Calculated results with some random noise added

| Compound | System | Theory | Remark | Transition level for +1/-1 relative to the VBM [eV] |
|---|---|---|---|---|
| monoclinic ZrO2 | C on O's site next to Ca on Zr's site | approximate HSE06 | the host may rearrange around C_O–Ca_Zr(+1) | 3.52 |